Values estimated by a neural network for materials that may not exist:

Task: estimate the ML-DFT-r2SCAN result for FrBH4 (space group F-43m).
Answer: E(VB) − E(VB−1) 0.004 eV

Task: estimate the ML-DFT-r2SCAN result for RbLiZn2P2 (space group P-3m1).
Answer: r²SCAN energy gap without spin-orbit interaction 1.39 eV

Q: What does ML-DFT-r2SCAN give for LaNi4S2 (space group P42/mnm)?
A: The transverse elastic wave velocity vt is 2.77 km s⁻¹.

Q: What does ML-r²SCAN+U give for Ca1 La1 O6 Sc1 W1 (space group C2/m, #12)?
A: The transverse elastic wave velocity vt is 3.27 km s⁻¹.

Q: What does ML-DFT-r2SCAN give for MgTiCu5O10 (space group Fddd)?
A: The magnetic moment per atom is 0.006 Bohr magnetons per atom.

Task: estimate the ML-DFT-r2SCAN result for Gd2 Hf2 O5 S2 (space group I4/mmm, #139).
Answer: constant-volume specific heat capacity at 298 K 0.276 J g⁻¹ K⁻¹

Q: What does ML-DFT-r2SCAN give for As1 Cr3 Rh1 (space group Pm-3m, #221)?
A: The plasmonic FOM (−Re ε/Im ε) at 633 nm is 0.04.

Task: estimate the ML-DFT-r2SCAN result for Ag1 B1 Cr1 Ge4 Zr1 (space group Pmma, #51).
Answer: average elastic wave velocity vm 3.48 km s⁻¹